Note: every value here is a machine-learned estimate of the named method's result; none was calculated or measured. Some random noise has been added.

In this work, the interfacial work of separation (both surfaces relaxed, impurity retained by the one that binds it more strongly) for a film of Pt(001) on SiO2(101) (α-cristobalite structure) with F impurities at 1.1e15 cm⁻² at the interface (remark: this method failed a lab check: a work of adhesion's change between two substrates) at the surrogate r2SCAN+rVV10 level is 0.8 J/m².
Our surrogate r2SCAN+rVV10 estimate of the relaxed work of separation (cost per unit area of detaching the film, with the impurity on the more favourable face) for the Ag(001)/SrMoO3(110) (cubic perovskite structure) stack with 1.1e15 atoms/cm² of H between the layers (remark: this method has passed no lab check, and failed one on pairs that react) is 0.8 J/m2.
[surrogate r2SCAN+rVV10] The relaxed separation work (lower of the values for leaving the impurity on the film or on the substrate) for a film of Tl(0001) on NbB(111) (CrB structure) with a sheet density of 8.5e14 Cl atoms per cm² at the interface (remark: this method has passed no lab check, and failed one on pairs that react) is about 0.64 J/m².
Surrogate r2SCAN+rVV10 relaxed film-substrate work of separation for Pd(001) deposited over Cr at 0.56 monolayer coverage on Y2SiO5(-111) (X2 oxyorthosilicate structure) (remark: this method failed a lab check: a work of adhesion's change between two substrates): about 1.6 J/m2.
For Sb(0001) on C54-type TiSi2(111) with F at 1.29 monolayer coverage where the two meet (remark: this method has passed no lab check, and failed one on pairs that react), the surrogate r2SCAN+rVV10 separation energy per unit area (after relaxation, impurity kept on the side that minimizes the energy) is about 0.6 J/m2.
With surrogate r2SCAN+rVV10, the relaxed separation work (lower of the values for leaving the impurity on the film or on the substrate) for a layer of Pt(001) on a substrate of LiTaO3(10-10) (lithium niobate structure) with F at an areal density of 6.4 nm^-2 sandwiched between them (remark: this method failed a lab check: a work of adhesion's change between two substrates) is 1.40 J/m2.
Within surrogate r2SCAN+rVV10, the relaxed work of separation (cost per unit area of detaching the film, with the impurity on the more favourable face) for an overlayer of Tl(0001) on rock salt-type TiC(001) with 4.7e14 atoms/cm² of B at the buried interface (remark: this method has passed no lab check, and failed one on pairs that react) comes to 1.3 J/m².
In this work, the relaxed adhesion energy (work per area to split the interface, minimized over which surface keeps the impurity) for the Sn(100)-on-YF3(001) (β-YF3 structure) interface carrying 10.3 atoms/nm² of F (remark: not checked against measurements) at the surrogate r2SCAN level is about 0.7 J/m2.
Estimated work of adhesion (energy per area to part the interface into relaxed surfaces, leaving the impurity where the energy is lower) for the Zn(0001)/V-ended A15-type V3Si(111) stack with Ti at a dose of 6.6e14 cm^-2 between the layers (remark: not checked against measurements) (surrogate r2SCAN): about 2.9 J/m2.
Here the relaxed film-substrate work of separation for SrF2(110) (fluorite structure) covered first with Cl at an areal density of 11.7 nm^-2 and then with Cu(111) (remark: not checked against measurements) is given by surrogate r2SCAN as 0.1 J/m².
Method: surrogate r2SCAN+rVV10; property: relaxed work of adhesion; structure: a layer of In(101) on a substrate of C49-type ZrSi2(001) with B at 5.5 atoms per nm² sandwiched between them (remark: this method has passed no lab check, and failed one on pairs that react); value: 1.06 J/m2.
